Estimated by a model fitted to DFT

| formula | symmetry | system | method | result |
|---|---|---|---|---|
| rhombohedral perovskite AlLaO3 | - | La-site vacancy neighboring a C dopant on a La site | ML-hybrid DFT (HSE06) | complex binding energy (EF at the CBM, positive = bound) -1.55 eV |
| bixbyite O3Y2 | - | interstitial Cu diffusion, net charge 0 | ML-DFT (r2SCAN) | migration barrier 0.75 eV |
| cubic AsB | F-43m | B-site vacancy neighboring a F dopant on an As site | surrogate hybrid DFT (HSE06) | complex binding energy (F_{As}⁺ + V_{B}⁰ ⇌ (F_{As}-V_{B})⁺, positive = bound) 2.69 eV |
| GaInO4Zn | P2/m | Sc dopant on a Ga site neighboring a La dopant on a Zn site, ordered mixed crystal | ML-predicted hybrid DFT (HSE06) | complex binding energy (La_{Zn}⁺ + Sc_{Ga}⁰ ⇌ (La_{Zn}-Sc_{Ga})⁺, positive = bound) 0.1 eV |